| formula | space group | case | theory | remark | result |
|---|---|---|---|---|---|
| hexagonal ZrB₂(101̄1) covered by monoclinic Ta₂Te₃(201̄) | - | - | ML-r2SCAN+rVV10 | this method failed a lab check | interface separation energy 0.8 J m-2 |
| In₃Be/a-SiO₂ | - | - | ML-r²SCAN | a learned potential made the glass | work of separation with slabs frozen at the interface geometry 0.2 J m-2 |
| amorphous Si43H57 at 2.053 g/cm³ | - | - | ML-r2SCAN+rVV10 | a learned potential made the glass | formation energy E_f 0.2 eV per atom |
| tetragonal Cr₃MnNi₁₂ | No. 123 | - | ML-r²SCAN | - | shear modulus of elasticity 105 GPa |
| (0001) trigonal Mn₅Bi₄ surface | No. 150 | - | ML-r²SCAN | - | work function φ 4.2 eV |
| trigonal InGe₂As | No. 156 | - | ML-r2SCAN+rVV10 | - | predicted E_gap 0.0 eV |
| TiO₂(110) (P4₂/mnm) covered by cubic TaIr₃(100) | - | - | ML-r2SCAN+rVV10 | this method failed a lab check | interface separation energy 2.0 J m-2 |
| trigonal Ce₆Hf₃Mg₂₃TaSb₅ | No. 147 | - | ML-r²SCAN | - | bare plasma frequency ωpl 1.7 eV |
| Rh(001)/LaOBr(001) stack | - | - | ML-r2SCAN+rVV10 with HSE06 band edges | - | n-type Schottky barrier 1.7 eV |
| ZrAgZn14 | Amm2 | (110) surface | ML-r²SCAN | - | work function φ 4.3 eV |
| ZnTeO3 | Pnma | - | ML-r2SCANh | - | ΔHf -1.3 eV per atom |
| cubic Y₂O₃(110) contacted by cubic Al(111) | - | - | ML-r2SCAN+rVV10 with HSE06 band edges | this method failed a lab check | n-type Schottky barrier 1.2 eV |
| Mg11Zr3Ti6Ge2N22 | P21 | - | ML-r²SCAN | - | ΔHf -1.4 eV per atom |
| Sc6CrC4N2 | R-3m | - | ML-r²SCAN | - | ΔHf -1.0 eV per atom |
| Tl(0001) on Y2O3(110) (bixbyite structure) | - | - | ML-r2SCAN+rVV10 with HSE06 band edges | - | n-type Schottky barrier 2.3 eV |
| monoclinic NaTcBr₅ | No. 15 | - | ML-r2SCAN+rVV10 | - | predicted E_gap 1.2 eV |
| monoclinic IrSiS | No. 14 | at a temperature of 300 K | ML-r²SCAN | - | isotopically pure lattice thermal conductivity 33 W/(m·K) |
| rhombohedral antimony | No. 166 | isolated Nb solute atom | ML-r2SCAN+rVV10 | - | ΔH_sol (elemental solute reference) 1.6 eV |
| K3CS3Cl | R-3c | - | ML-r2SCAN+rVV10 | - | hole effective mass 3.2 m0 |
| monoclinic SrBi₂O₄(100) deposited on cubic GaAs(110) | - | - | ML-r2SCAN+rVV10 with HSE06 band edges | - | hole barrier from the film into the substrate -1.9 eV |
| hexagonal W₃MoTe₈ | No. 187 | at a temperature of 300 K | ML-r2SCAN+rVV10 | - | isotopically pure lattice thermal conductivity 19 W/(m·K) |
| c-BN(110) with an YPt₂ overlayer | - | - | ML-r2SCAN with HSE06 band edges | this method failed a lab check | n-type Schottky barrier 2.5 eV |
| rhombohedral K₄ScDy₃Te₈ | No. 166 | (Dy_Sc + Sc_Dy) defect complex, charge: 0 | ML-r2SCAN+rVV10 | - | defect formation energy E_form of a closely spaced antisite pair -0.1 eV |
| Na2MgCdP2 | I-42d | temperature: 300 | ML-r²SCAN | - | r2SCAN-BTE orientationally averaged lattice thermal conductivity at 300 K in the isotopically pure limit 1.7 W/(m·K) |
| orthorhombic BaSrMgSe₃ | No. 62 | - | ML-r2SCAN+rVV10 | - | shear modulus of elasticity 23 GPa |
| monolayer BiOI on W(111) | - | - | ML-r2SCAN+rVV10 | - | unrelaxed interfacial cleavage energy 0.9 J m-2 |
| GeSiTeSe3 | P1 | interstitial H | ML-HSE | further charges may be stable | (0/+) thermodynamic transition level above the valence band edge 1.2 eV |
| triclinic CuCoSe₆ | No. 2 | - | ML-r²SCAN | - | compression modulus 42 GPa |
| Rh(111)/SnO₂(101) stack | - | - | ML-r2SCAN+rVV10 | this method failed a lab check | work of interfacial separation per unit area 2.1 J m-2 |
| HfZrO4 | I41/amd | - | ML-HSE | - | electronic contribution to the dielectric constant 4.4 |
| monoclinic GdSn₂NpV₈O₂₈ | No. 7 | - | ML-r²SCAN | - | shear modulus of elasticity 24 GPa |
| LaCaZn2 | Pmc21 | - | ML-r²SCAN | - | predicted E_gap 0.0 eV |